Surrogate-model predictions

At the ML-estimated DFT-HSE06 level, the Be–Ti complex (BeHf–TiHf) in m-HfO2 shows a binding energy for Be_Hf⁻² + Ti_Hf⁻¹ ⇌ (Be_Hf–Ti_Hf)⁻³ (positive = bound) of -0.2 eV.

At the ML-estimated DFT-HSE06 level, Sr on Ga's site next to interstitial Li in wurtzite GaN (space group P63mc) shows a binding energy for neutral defects (positive = bound) of 3.22 eV.

At the surrogate DFT-HSE06 level, P on Si's site next to interstitial Si in diamond cubic Si (space group Fd-3m) shows a binding energy for P_Si⁺¹ + Si_i⁻¹ ⇌ (P_Si–Si_i)⁰ (positive = bound) of 1.2 eV.

According to ML-DFT-r2SCAN, Mn interstitial migration in rutile O2Sn (q = +1) has a migration barrier of 0.42 eV.

At the surrogate DFT-HSE06 level, the C–Cu complex (C_i–Cu_i) in alpha-quartz O2Si (space group P3221, No. 154) shows a binding energy for C_i⁺¹ + Cu_i⁺¹ ⇌ (C_i–Cu_i)⁺² (positive = bound) of -0.74 eV.

At the ML-predicted DFT-HSE06 level, the vacancy–Cu complex (V_O–Cu_i) in bromellite (BeO) shows a binding energy for V_O⁺¹ + Cu_i⁺¹ ⇌ (V_O–Cu_i)⁺² (positive = bound) of 1.01 eV.

According to ML-DFT-r2SCAN, the Re–vacancy pair moving on the Ti sublattice in anatase O2Ti (q = -1) has a migration barrier of 2.79 eV.

According to ML-predicted DFT-HSE06, the Zn–vacancy complex (ZnSi–VN) in orthorhombic N2OSi2 (space group Cmc21, No. 36) has a binding energy for Zn_Si⁻¹ + V_N⁺¹ ⇌ (Zn_Si–V_N)⁰ (positive = bound) of 2.84 eV.

According to ML-DFT-HSE06, the Mg–O complex (Mg_C–O_i) in cubic C (space group Fd-3m, No. 227) has a binding energy for E_F at the VBM (positive = bound) of 3.89 eV.

At the ML-estimated DFT-HSE06 level, the Ta–vacancy pair moving on the Ca sublattice in fluorite-type CaF2 (q = +1) shows a migration barrier of 3.07 eV.

At the ML-DFT-r2SCAN level, Si interstitial migration in hexagonal La2O3 (q = -2) shows a migration barrier of 1.25 eV.

At the ML-DFT-r2SCAN level, the B–vacancy pair moving on the Al sublattice in zinc-blende AlAs (q = -3) shows a migration barrier of 2.19 eV.

At the ML-predicted DFT-HSE06 level, Pt interstitial migration in zinc-blende CdTe (q = +2) shows a migration barrier of 0.83 eV.

According to ML-predicted DFT-r2SCAN, Ti migration by the interstitial mechanism in ZnO (space group P63mc) (wurtzite, charge +4) has a migration barrier of 1.5 eV.

At the ML-estimated DFT-r2SCAN level, As interstitial migration in 4H-CSi (q = +3) shows a migration barrier of 2.53 eV.

According to estimated DFT-r2SCAN, the N–vacancy pair moving on the S sublattice in zinc-blende SZn (q = +3) has a migration barrier of 1.69 eV.

At the surrogate DFT-HSE06 level, the Ti–Ti complex (TiW–TiW) in 2H-Se2W shows a binding energy for Ti_W⁻² + Ti_W⁻¹ ⇌ (Ti_W–Ti_W)⁻³ (positive = bound) of -0.81 eV.

At the ML-estimated DFT-r2SCAN level, Ag migration by the vacancy mechanism in ZrN (space group Fm-3m) (rock-salt, on N's site, paired with a vacancy of N) shows a migration barrier of 4 eV.

At the ML-DFT-HSE06 level, the La–vacancy pair moving on the Zn sublattice in zinc-blende TeZn (q = -1) shows a migration barrier of 1.65 eV.

According to ML-estimated DFT-HSE06, the Hf–Mn complex (HfAl–MnAl) in 2H-AlN (remark: shallow levels aren't counted) has a (+1/0) donor level above the valence band of 1.75 eV.

According to ML-predicted DFT-HSE06, the Cu–Mg complex (CuZr–MgHf) in monoclinic ordered Hf0.5Zr0.5O2 (space group Pc, No. 7) (chemically ordered alloy) (remark: shallow levels aren't counted) has a (-4/-5) transition level above the valence band of 3.46 eV.

According to ML-predicted DFT-HSE06, Se on O's site next to interstitial Li in beta-Ga2O3 (space group C2/m) (remark: shallow levels aren't counted) has a (+3/+1) transition level above the valence band of 1.16 eV.

According to surrogate DFT-HSE06, the Ge–vacancy complex (GeMo–VMo) in molybdenite (MoS2) (space group P63/mmc, No. 194) (remark: shallow levels aren't counted) has a (-1/-2) double acceptor level above the valence band of 0.54 eV.

According to estimated DFT-HSE06, F on As's site next to Se on As's site in zinc-blende GaAs (space group F-43m) (remark: shallow levels aren't counted) has a (+1/-1) transition level above the valence band of 1.03 eV.